Estimated by a model fitted to DFT

SiC, interstitial Mo with charge +4, 4H by surrogate HSE06 => long-range migration barrier 2.83 eV
ZnO in P63mc, vacancy-mediated arsenic diffusion, wurtzite, on Zn's site, paired with a vacancy of Zn, charge -1 by ML-r2SCAN => hopping barrier for long-range diffusion 1.98 eV
cubic diamond (C), P on C's site next to interstitial F by estimated HSE06 => charge-neutral pair binding energy 5.78 eV
ZrSiO4 in I41/amd, interstitial Ge diffusion, zircon-type, charge -2 by ML-HSE06 => migration energy 0.79 eV